README: all listed values are machine-learned estimates of what the stated method would give and should not be cited as calculations or measurements. Some random noise has been added.

The estimated r2SCAN+rVV10 work of separation (relaxed separated slabs minus the joined interface, per unit area, with the impurity on its preferred side) for a layer of Al (001) on a substrate of rock salt-structured MgO (001) with 1.4e15 sulfur atoms per square centimetre sandwiched between them (remark: this method failed a lab check: a work of adhesion's change between two substrates) is 0.5 J m⁻².
For the Sn (100)/B-type pentoxide-structured Ta2O5 (100) stack with 6.6 atoms/nm² of silicon between the layers (remark: this method failed a lab check: a work of adhesion's change between two substrates), estimated r2SCAN+rVV10 gives the interfacial work of separation as about 0.9 J m⁻².
As for Os (0001) on W-ended tungsten carbide-structured WC (0001) with nitrogen impurities at 1.0e15 cm⁻² between them (remark: not checked against measurements), the relaxed separation work with estimated r²SCAN comes out at about 3.10 J m⁻².
Entry for Ru (0001) on delafossite-structured PdCoO2 (01-12) with an amount of nitrogen equivalent to 0.50 ML where the two meet (remark: this method has passed no lab check, and failed one on pairs that react): estimated r2SCAN+rVV10 work of separation = about 1.64 J m⁻².
In the case of Au (111) on A-type sesquioxide-structured La2O3 (0001) with hydrogen at a dose of 1.3e15 cm^-2 where the two meet (remark: not checked against measurements), the work of separation (relaxed separated slabs minus the joined interface, per unit area, with the impurity on its preferred side) from estimated r²SCAN is 0.2 J m⁻².
The estimated r²SCAN prediction for the work of separation (relaxed, with the impurity staying on whichever surface gives the lower energy) of the Bi (0001)/MnP-structured NiSi (111) stack with a sheet density of 5.3e14 phosphorus atoms per cm² between the layers (remark: not checked against measurements) is 0.3 J m⁻².
The estimated r2SCAN+rVV10 value of the separation energy per unit area (after relaxation, impurity kept on the side that minimizes the energy) for the Ag (111)/orthorhombic perovskite-structured LaInO3 (010) junction incorporating nitrogen at 7.9 atoms per nm² (remark: this method failed a lab check: a work of adhesion's change between two substrates) is 0.53 J m⁻².
According to estimated r2SCAN+rVV10, the relaxed work of separation (impurity left on the energetically preferred surface) for the Ir (111)/rutile-structured OsO2 (110) interface with 3.3 hydrogen atoms per square nanometre (remark: this method has passed no lab check, and failed one on pairs that react) equals 1.8 J m⁻².
For a system consisting of Pd (001) on delafossite-structured PdCoO2 (01-12) with 5.8e14 atoms/cm² of sulfur between them (remark: this method has passed no lab check, and failed one on pairs that react), the estimated r2SCAN+rVV10 relaxed film-substrate work of separation is 0.9 J m⁻².
In estimated r²SCAN, the interfacial work of separation associated with Cu (111) on rock salt-structured HfN (001) with zirconium at a dose of 3.9e14 cm^-2 between them (remark: not checked against measurements) is about 2.41 J m⁻².
The estimated r²SCAN data give the separation energy per unit area (after relaxation, impurity kept on the side that minimizes the energy) for the V (110)/rhombohedral perovskite-structured LaAlO3 (11-20) stack with an amount of sulfur equivalent to 1/2 ML between the layers (remark: not checked against measurements) as 0.5 J m⁻².
Method: estimated r2SCAN+rVV10; property: relaxed separation work; structure: the Pd (001)/rutile-structured RuO2 (110) junction incorporating sulfur at a dose of 1.1e15 cm^-2 (remark: this method has passed no lab check, and failed one on pairs that react); value: 0.8 J m⁻².
